Machine-learning estimates for possibly hypothetical materials.

Within ML-r2SCAN+rVV10, the hexagonal C (0001)/trigonal HfTe2 (0001) interface (remark: this method failed a lab check) is found to have a work of separation of 0.29 J/m².

MoTe2 monolayer contacted by NbS2 was studied in ML-r2SCAN+rVV10, where its unrelaxed work of separation W_sep equals 0.37 J/m².